* monoclinic CaGa₂O₄, dysprosium dopant on a calcium site: ML-HSE06 (remark: further charges may be stable; 4f levels left out) (0/-) level relative to the valence band maximum 4.85 eV
* monoclinic LiCdSi₂O₆ [C2/c, No. 15]: ML-r2SCAN+U (remark: without LO-TO splitting) highest Γ-point phonon frequency 1047 cm⁻¹
* orthorhombic Sr-La-In-Au compound SrLaIn₂Au [Imm2, No. 44], neutral lanthanum-site vacancy, La-rich limit: ML-r²SCAN energy of formation 2.74 eV
* orthorhombic K₂Ba₅Nb₈O₂₆ (potassium barium niobium oxide) [Immm, No. 71]: ML-r²SCAN modulus of rigidity 43.7 GPa